Values estimated by a neural network for possibly hypothetical materials.

Within ML-DFT (PBEsol), Sn5Cu10Ba3Se2 (#12) is found to have a resistivity at 300 K of 47 μΩ cm.
Ag2Sc (#139) was studied in ML-r2SCAN meta-GGA, where its resistivity at 300 K equals 9.3 μΩ cm.
Within ML-r2SCAN meta-GGA, Rh3Ir3Zn2Ta4 (#225) is found to have a resistivity at 300 K of 74 μΩ cm.
PdCr3Ti3Er4 (#28) was studied in ML-r2SCAN meta-GGA, where its resistivity at 300 K equals 147 μΩ cm.
Within ML-r2SCAN meta-GGA, Sc2CaSi4 (R-3m) is found to have a resistivity at 300 K of 31.4 μΩ cm.
Within ML-r2SCAN meta-GGA, Pt3Ni2Ho5Ca (#4) is found to have a resistivity at 300 K of 68 μΩ cm.
BeSi3Au4 (#165) was studied in ML-DFT (PBEsol), where its resistivity at 300 K equals 20.9 μΩ cm.
RuMg2B6 (#55) was studied in ML-r2SCAN meta-GGA, where its resistivity at 300 K equals 34.2 μΩ cm.
Within ML-r2SCAN meta-GGA, SnZrMg2 (#129) is found to have a resistivity at 300 K of 23.2 μΩ cm.
YAlB4 (Cmmm) was studied in ML-DFT (PBEsol), where its resistivity at 300 K equals 10.3 μΩ cm.
SmY2Ir3 (Pnma) was studied in ML-r2SCAN meta-GGA, where its resistivity at 300 K equals 31.7 μΩ cm.
Sn2YSi2 (#139) was studied in ML-r2SCAN meta-GGA, where its resistivity at 300 K equals 20.7 μΩ cm.
Within ML-r2SCAN meta-GGA, AlAgLi2 (#216) is found to have a resistivity at 300 K of 6.3 μΩ cm.
Within ML-r2SCAN meta-GGA, Cr4Co21B12Pd21 (#156) is found to have a resistivity at 300 K of 37.9 μΩ cm.
Within ML-r2SCAN meta-GGA, Zr2HfSe4 (#12) is found to have a resistivity at 300 K of 95 μΩ cm.
Within ML-r2SCAN meta-GGA, Mo14Co7Fe2Mg (#160) is found to have a resistivity at 300 K of 70 μΩ cm.